Surrogate-model predictions

crystal & theory & remark & work of separation [J/m²] \\
\hline
silver aluminate (10$\bar{1}$0) [P6$_3$/mmc] on a beryllium telluride (110) [F$\bar{4}$3m] substrate & surrogate r2SCAN+rVV10 & - & 0.73 \\
Pm-3m KHgF3(100) on R-3c Fe2O3(0001) & surrogate r2SCAN+rVV10 & - & 1.69 \\
bismuth(0001)/S-ended Ti$_2$SC(0001) (211 MAX type) & surrogate r2SCAN+rVV10 & this method has passed no lab check, and failed one on pairs that react & 0.65 \\
C2/m NbAs2(20-1) on I4/mmm Pt2Si(112) & surrogate r2SCAN+rVV10 & - & 2.1 \\
V$_3$S(100) [I$\bar{4}$2m] on a lanthanum oxybromide (001) [P4/nmm] substrate & surrogate r2SCAN+rVV10 & this method failed a lab check: work of separation & 0.78 \\
Pa-3 RuSe2(100) on R-3m NaRhO2(10-14) & surrogate r2SCAN+rVV10 & - & 1.06 \\
LaZn(100) [Pm$\bar{3}$m] on a Sr$_2$Nb$_5$O$_9$(001) [P4/mmm] substrate & surrogate r2SCAN+rVV10 & - & 2.21 \\
NbGa$_3$(101) [I4/mmm] on a potassium cuprate(III) (010) [Cmcm] substrate & surrogate r2SCAN+rVV10 & this method failed a lab check: work of separation & 0.36 \\
calcium(111) [Fm$\bar{3}$m] on a chromium tetraboride (100) [Pnnm] substrate & surrogate r2SCAN+rVV10 & - & 3.16 \\
AuSn(10$\bar{1}$1) [P6$_3$/mmc] on a V$_3$B$_4$(001) [Immm] substrate & surrogate r2SCAN+rVV10 & - & 3.05 \\
Fm-3m SrTe(100) on P213 RuGe(100) & surrogate r2SCAN+rVV10 & - & 1.41 \\
P21/c MoO2(100) on I-42d CuGaSe2(103) & surrogate r2SCAN+rVV10 & this method failed a lab check: work of separation & 0.98 \\
platinum monogermanide (101) [Pnma] on an indium fluoride (10$\bar{1}$1) [R$\bar{3}$c] substrate & surrogate r2SCAN+rVV10 & this method failed a lab check: work of separation & 0.67 \\
barium titanate (100) [Amm2] on a lanthanum oxyorthosilicate (10$\bar{1}$) [P2$_1$/c] substrate & surrogate r2SCAN+rVV10 & - & 1.47 \\
ThRh$_3$(110) [Pm$\bar{3}$m] on a vanadium nitride (100) [Fm$\bar{3}$m] substrate & surrogate r2SCAN+rVV10 & - & 3.02 \\
Im-3m K(100) on Pm-3m K3OI(100) & surrogate r2SCAN+rVV10 & this method failed a lab check: work of separation & 0.41 \\